the interface between TiC and 4H-SiC(0001) was studied in ML-r2SCAN with HSE06 band edges (remark: this method failed a lab check), where its electron barrier equals 1.25 eV.
the interface between TaNi2Ga and Si(110) was studied in ML-r2SCAN with HSE06 band edges (remark: this method failed a lab check), where its electron barrier equals 0.46 eV.
ZrZn2 on AlN(0001) was studied in ML-r2SCAN with HSE06 band edges (remark: this method failed a lab check), where its electron barrier equals 2.36 eV.
Within ML-r2SCAN with HSE06 band edges, the interface between PtSn2 and H-terminated diamond(110) (remark: this method failed a lab check) is found to have an electron barrier of 4.91 eV.
Within ML-r2SCAN with HSE06 band edges, the interface between CaSi2 and AlGaAs2(001) (remark: this method failed a lab check) is found to have an electron barrier of 0.72 eV.
Within ML-r2SCAN with HSE06 band edges, the interface between ScZn and ZnO(10-10) (remark: this method failed a lab check) is found to have an electron barrier of -0.29 eV.
Within ML-r2SCAN with HSE06 band edges, TiPdGe on 4H-SiC(0001) (remark: this method failed a lab check) is found to have an electron barrier of 1.06 eV.
Within ML-r2SCAN with HSE06 band edges, the interface between Ta2B and Cd2SeTe(001) (remark: this method failed a lab check) is found to have an electron barrier of 0.00 eV.
Within ML-r2SCAN with HSE06 band edges, the interface between PtBi2 and InAlP2(110) (remark: this method failed a lab check) is found to have an electron barrier of 1.25 eV.
the interface between Sc5Si3 and Si(001), with segregated Zn was studied in ML-r2SCAN with HSE06 band edges (remark: this method failed a lab check), where its electron barrier equals 0.19 eV.
Within ML-r2SCAN with HSE06 band edges, the interface between LaH2 and ZnO(000-1) (remark: this method failed a lab check) is found to have an electron barrier of 0.03 eV.
the interface between LaIr2 and SiGe(110) was studied in ML-r2SCAN with HSE06 band edges (remark: this method failed a lab check), where its electron barrier equals 0.70 eV.
Within ML-r2SCAN with HSE06 band edges, the interface between Lu5Si3 and Si(110) (remark: this method failed a lab check) is found to have an electron barrier of 0.34 eV.
Within ML-r2SCAN with HSE06 band edges, the interface between ErSi and SiGe(110) (remark: this method failed a lab check; 4f levels left out) is found to have an electron barrier of 0.68 eV.
the interface between NbPt2 and ZnO(10-10) was studied in ML-r2SCAN with HSE06 band edges (remark: this method failed a lab check), where its electron barrier equals -0.08 eV.
the interface between ErS and BeTe(001) was studied in ML-r2SCAN with HSE06 band edges (remark: this method failed a lab check; 4f levels left out), where its electron barrier equals 1.81 eV.